Machine-learning estimates, not calculations

{"formula": "Ga2O3", "case": "interstitial Si, q = 0, β-phase", "xc": "surrogate r2SCAN", "hopping barrier for long-range diffusion [eV]": 0.84}
{"formula": "HfZrO4", "case": "interstitial N atoms carrying total charge -1, ordered ferroelectric", "xc": "surrogate r2SCAN", "kinetic barrier to long-range diffusion [eV]": 0.92}
{"formula": "SiC", "sg": "P63mc", "case": "Bi_int, q = +1, 4H", "xc": "ML-HSE06", "activation energy for migration [eV]": 2.26}
{"formula": "wurtzite GaN", "case": "diffusing Cr interstitials in the 0 charge state", "xc": "ML-predicted r2SCAN", "migration barrier [eV]": 1.8}
{"formula": "ZnS", "sg": "F-43m", "case": "+2 state of interstitial Ta atoms, zinc-blende", "xc": "estimated r2SCAN", "diffusion barrier [eV]": 1.22}
{"formula": "zinc-blende ZnTe", "case": "Be in interstitial configuration, q = 0", "xc": "surrogate HSE06", "kinetic barrier to long-range diffusion [eV]": 0.65}
{"formula": "ZnSe", "case": "As_Se with a neighbouring V_Se in the -1 charge state, zinc-blende", "xc": "estimated r2SCAN", "energy barrier for diffusion (excluding formation) [eV]": 2.36}
{"formula": "cubic BN", "case": "-3 state of Lu substituting B and migrating via a B vacancy", "xc": "surrogate r2SCAN", "migration barrier [eV]": 3.75}
{"formula": "C", "sg": "Fd-3m", "case": "Zn interstitial [+2], diamond-cubic", "xc": "ML-predicted r2SCAN", "energy barrier for diffusion (excluding formation) [eV]": 1.51}